Every entry in this file is a machine-learned estimate of what the listed functional would return, not a calculated or measured result. Some random noise has been added.

Density functional theory with surrogate HSE06 puts the association energy (neutral defects, positive if bound) for Se substituting for Ge neighboring Ga substituting for Si in zinc-blende Si0.5Ge0.5 (F-43m, No. 216, atomically ordered alloy) at 1.87 eV.
As for B on Si's site next to Ru on Si's site in diamond cubic Si (Fd-3m), the binding energy (positive if they attract) (between neutral defects) with surrogate HSE06 comes out at about 0.36 eV.
The entry for the Ti–Ga complex (Ti<sub>Ge</sub>–Ga<sub>Ge</sub>) in germanium records the surrogate HSE06 association energy (positive if bound) for neutral defects as -0.04 eV.
For the full dissociation energy (cost of separating the cluster into a vacancy and individual dopants, all neutral) of a cluster of one Ge and one In substituted next to a vacancy in Si, surrogate HSE06 yields 2.7 eV.
The surrogate HSE06 prediction for the total binding energy of the vacancy-centred Sb3ZnV cluster in silicon-I (remark: all defects neutral) is about 6.8 eV.
The surrogate HSE06 data give the E_bind for neutral defects (isolated defects minus complex) for Cd on Ge's site next to Co on Ge's site in zinc-blende SiGe (F-43m, an ordered alloy) as about 0.4 eV.
Within surrogate HSE06, the pair binding energy for neutral pair from neutral constituents (energy cost of separating the pair) for a Na substitutional on Si paired with an interstitial Al atom in zinc-blende Si0.5Ge0.5 (atomically ordered alloy) comes to about 4.79 eV.
For reference, the surrogate HSE06 pair binding energy (neutral pair from neutral constituents, positive if bound) for Sr on Ge's site next to interstitial H in diamond-cubic Ge (Fd-3m) is 2.03 eV.
Turning to C on Ge's site next to Mo on Ge's site in diamond-cubic Ge (Fd-3m), the surrogate HSE06 binding energy (positive if they attract) (between neutral defects) amounts to about 0.8 eV.
If you need the sequential binding energy (energy with which the preformed neutral cluster holds one further neutral interstitial) for a single S interstitial trapped by the P4V complex in α-germanium, surrogate HSE06 gives 1.5 eV.
[surrogate HSE06] The binding energy E_b (energy cost of separating the pair) for neutral defects for the Au-In pair (Au_Si–In_Si) in Si is 1.0 eV.
The surrogate HSE06 functional places the binding energy (positive if they attract) (between neutral defects) for Ti on Ge's site next to interstitial Ta in diamond-cubic Ge (Fd-3m) at about 1.6 eV.
